ML-r2SCAN gives a dilute Pd solute in Ag (P63/mmc) a ΔH_sol (elemental solute reference) of -0.14 eV.

ML-r2SCAN+U gives Cr and Sn on each other's sites in CrSn2F6 (P-1) (charge: 0) a formation energy of a close antisite pair of 1.94 eV.

ML-r2SCAN predicts that v_S[0] in Cu5Ge2S7 (C2) (sulfur-rich environment) has a formation energy of 1.68 eV.

ML-r2SCAN with HSE06 band edges predicts that Sc_Y in YAM (YAM) (growth conditions most conducive to defect formation) (remark: further charges may be stable) has a defect formation energy with E_F halfway between the VBM and CBM of 0.46 eV.

ML-r2SCAN predicts that crystalline Pd3Ir on amorphous ZrO2 (remark: a learned potential made the glass) has an unrelaxed W_sep of 1.29 J m-2.

ML-r2SCAN gives the (10-1) surface of Ca13Ge14 (C2/m) an E_vac − E_F of 2.97 eV.

ML-r2SCAN predicts that the (11-1) surface of Nd5OSe4 (C2/m) has an E_vac − E_F of 2.62 eV.

ML-r2SCAN predicts that amorphous Y51Sc20Ti15As14 oxide (remark: a learned potential made the glass) has an E_form of -3.32 eV per atom.

ML-r2SCAN gives Y3Pd2Al9 (Immm) a modulus of rigidity of 65 GPa.

an ML model of a dielectric-dependent hybrid + SOC predicts that β-Al1.5Ga0.5O3/β-Al0.25In0.25Ga1.5O3 on β-Ga2O3(001) (remark: this method failed a lab check) has a CBM of β-Al0.25In0.25Ga1.5O3 relative to β-Al1.5Ga0.5O3 of -1.26 eV.

ML-r2SCAN predicts that Sc4SbP2 (Pnma) has a modulus of rigidity of 51 GPa.

ML-r2SCAN gives the W(Ta) alloy at 400 K a segregation free energy at grain boundaries (ΔF_seg) of -0.27 eV.

ML-r2SCAN predicts that a dilute Al solute in Zn (Fd-3m) has a ΔH_sol (elemental solute reference) of 0.08 eV.

ML-r2SCAN+rVV10 predicts that a-Sn0.44Ga0.31In0.25O1.72 (remark: a learned potential made the glass) has a mass density (ρ) of 6.35 g/cm³.

ML-r2SCAN gives a neutral Ru vacancy in LaRu2Sn2 (I4/mmm) (Ru-rich) a formation energy of 0.39 eV.

ML-r2SCAN+rVV10 with HSE06 band edges gives CrSb(10-10) [P6_3/mmc] on a CaTe(100) [Fm-3m] substrate (remark: this method failed a lab check) a barrier height Φ_Bn of 1.24 eV.

ML-r2SCAN with HSE06 band edges gives Ge_Bi in half-Heusler TmNiBi (growth conditions most conducive to defect formation) (remark: further charges may be stable) a defect formation energy with E_F halfway between the VBM and CBM of 0.13 eV.

ML-r2SCAN with HSE06's shift predicts that amorphous GeO2-doped SrO (7 mol% GeO2) (remark: a learned potential made the glass; this method failed a lab check) has an estimated optical gap E_opt from Tauc extrapolation of 3.64 eV.

ML-HSE06 + SOC predicts that Ga0.625In0.375As/In0.4375Al0.5Ga0.0625P on In0.4375Al0.5625P(001) (remark: this method failed a lab check) has a VBM of In0.375Ga0.625As relative to In0.4375Al0.5Ga0.0625P of 0.92 eV.

ML-HSE06 predicts that the (0 1 2) surface plane of La2Te3 (lanthanum(III) telluride) (P2_1/m) (from the bulk band edges) has an ionization potential of 5.41 eV.

ML-r2SCAN gives a (1 1 1)-oriented Mg3In7 surface (C2/m) a specific surface energy of 0.45 J m-2.

ML-r2SCAN+rVV10 with HSE06 band edges gives LaS(100) [Fm-3m] on a HfZrO4(110) [P-1] [baddeleyite (110)] substrate (remark: this method failed a lab check) a barrier height Φ_Bn of 0.67 eV.

ML-r2SCAN+rVV10 predicts that CuNbO3(110) [C2/m] grown on SrTiO3(110) [Pm-3m] (remark: this method failed a lab check) has an ideal work of separation of 1.45 J m-2.

ML-r2SCAN predicts that the (10-3) surface of LuAlFeCo2Pt (P-1) has a specific surface energy of 1.89 J m-2.